Within ML-r²SCAN+rVV10 with HSE06 band edges, I-42m Zr3GeO8(001) on P2/c ScTaO4(010) is found to have a VBO (film − the substrate) of 0.03 eV.